Learned estimates of DFT results (not calculations).

ML-r2SCAN+rVV10 with HSE06 band edges run on film of PtAl(111) on Mg₂PN₃(100) (remark: this method failed a lab check) finished: electron barrier = 3.2 eV
ML-r2SCAN+rVV10 with HSE06 band edges run on film of HfSi₂(010) on TiO₂(100) [P4₂/mnm] (remark: this method failed a lab check) finished: electron barrier = 0.5 eV
ML-r2SCAN+rVV10 with HSE06 band edges run on film of hexagonal Co(101̄0) on KSmS₂(101̄4) (remark: this method failed a lab check; 4f levels left out) finished: electron barrier = 0.7 eV
ML-r2SCAN+rVV10 with HSE06 band edges run on film of ScPt₃(100) on CaZn₂As₂(0001) (remark: this method failed a lab check) finished: electron barrier = 0.8 eV
ML-r2SCAN+rVV10 with HSE06 band edges run on film of Zr₃Al₃C₅(0001) on CdF₂(111) (remark: this method failed a lab check) finished: electron barrier = 0.1 eV
ML-r2SCAN+rVV10 with HSE06 band edges run on film of ZrSi₂(001) on NaBr(100) (remark: this method failed a lab check) finished: electron barrier = 2.3 eV
ML-r2SCAN+rVV10 with HSE06 band edges run on film of Mo₅Si₃(101) on WS₂(0001) (remark: this method failed a lab check) finished: electron barrier = 0.6 eV
ML-r2SCAN+rVV10 with HSE06 band edges run on film of Cu(111) on Ba₂PbO₄(001) (remark: this method failed a lab check) finished: electron barrier = 0.0 eV
ML-r2SCAN+rVV10 with HSE06 band edges run on film of Ag(110) on trigonal GeO₂(101̄1) (remark: this method failed a lab check) finished: electron barrier = 1.6 eV
ML-r2SCAN+rVV10 with HSE06 band edges run on film of NiS(022̄1) on ZnCN₂(110) (remark: this method failed a lab check) finished: electron barrier = 3.2 eV
ML-r2SCAN+rVV10 with HSE06 band edges run on film of YRh₂(110) on YF₃(010) (remark: this method failed a lab check) finished: electron barrier = 3.1 eV
ML-r2SCAN+rVV10 with HSE06 band edges run on P63/mmc Hf(10-10) on Fm-3m Mg2Sn(111) (remark: this method failed a lab check) finished: electron barrier = 0.0 eV